Surrogate-model predictions

crystal	functional	remark	ideal work of separation (W_sep) [J m-2]
monoclinic Co2Al9(001)/rhombohedral Ti8C5(01-12) interface	ML-r2SCAN+rVV10	-	3.2
R-3m Ti5Al2C3(0001) on Pm-3m KMnF3(111)	ML-r2SCAN+rVV10	this method failed a lab check: work of separation	2.6